Learned estimates of DFT results for materials that may not exist (not calculations).

ML-r²SCAN run on V2Ni3Pt9Rh2 (I4/mmm) finished: bulk modulus = 251 GPa